Estimates, from a fitted model

# ML-estimated enthalpy of formation [eV/at.]; ML-estimated volume per atom [Å³/atom]
MnO₉SrTi₃ | -3.05 11.74
La₂Ti | -0.01 30.4
BiSe₀.₇₅S₀.₂₅I | -0.36 31.5
Ba₃O₄ | -2.59 19.54
NdEuGaSO7 | -2.77 12.37
N₆Sn₂ (P2₁/c) | 0.46 13.29
Bi₁.₉₇As₀.₀₃O₃ | -1.23 16.51
Ag₂F₅H₃ | -1.46 11.65
F₂HO₂P | -2.18 12.63